Predictions of a model fitted to DFT for possibly hypothetical materials (not calculations)

Compound  Symmetry  System  Theory  Remark  Result
ZnIn2TeSe3  P1, No. 1  Ni_In, in the growth that favours it most  ML-r²SCAN+rVV10 with HSE06 band edges  further charges may be stable  formation energy in the +1 charge state with the Fermi level at the valence band maximum 1.33 eV
BaBePNO7  P4mm, No. 99  -  ML-r²SCAN+U  -  A^U 1.68
C8H6N2O4  C2221, No. 20  -  ML-r²SCAN+rVV10  -  elastic stiffness constant C66 5.8 GPa
amorphous In40Si32Sn28 oxide  -  -  ML-r²SCAN+rVV10  a learned potential made the glass  mean coordination of the cations 5.15
Hf3Mg4InIr4Au4  R3m, No. 160  -  ML-r²SCAN  -  mean interband ε″ (800–2500 nm) 38.6
RaHfS3  Pm-3m  -  ML-r²SCAN + SOC  -  spin-splitting strength α in the conduction band 0.0000 eV Å
NiCuP4O12  C2/c  at 300 K  ML-r²SCAN  -  lattice thermal conductivity 1.80 W/m·K
glassy zirconium silicon tellurium niobium oxide (Zr0.52Si0.31Te0.1Nb0.07O2.035)  -  -  ML-r²SCAN+rVV10  a learned potential made the glass  mean bond length 1.982 angstrom
Ba9Sr8Mg2Cd3Te22  P4/mmm, No. 123  -  ML-r²SCAN+rVV10 and r²SCAN  -  hole effective mass including the polaron correction 1.11 m_0
Ba2Rh4GaSn3  P-4m2, No. 115  -  ML-r²SCAN  -  real permittivity ε′ at 633 nm -4.1
CdSnO2(OH)2  C2/m, No. 12  -  ML-r²SCAN shifted to the HSE06 gap  -  long-wavelength Δn 0.045
ZrTaNiSbO7  C2, No. 5  -  ML-r²SCAN+U  -  ΔE to next VB (same spin) 0.156 eV